Properties predicted by machine learning for real and hypothetical materials

## monoclinic BaPd2S3 (space group P21/m), temperature: 300 K
ML-r2SCAN+rVV10 results
kL (no isotope scattering): 1.65 W/m-K